Estimates, from a fitted model

# ML-estimated Poisson coefficient; ML-estimated melting point T_m [K]; ML-estimated Debye temperature [K]
Rb3SmI6: 0.30 895 102
Eu3Mn6GaSbP6: 0.24 1416 296
Cr1.92Rh0.08O3: 0.28 2309 682
Zr3Si0.6Ge0.4C2: 0.21 2686 568
TiVPC: 0.21 2385 733
HLiCN: 0.26 633 428
Ruddlesden-Popper SrHo2Al2O7: 0.24 2121 581
Sc8Ti3Ge6C3: 0.22 1909 459
Ti2AlC0.39N0.61: 0.19 2340 730
CdSi2: 0.30 924 344
ScMo10W2: 0.31 2569 405
ordered Eu2Si0.5Ge0.5BiO6: 0.29 1675 346
Tb4BeV12: 0.35 1428 242
LiN: 0.23 856 576
GdZr3V9: 0.37 1621 250
EuTm4MoIr4O17: 0.33 1842 353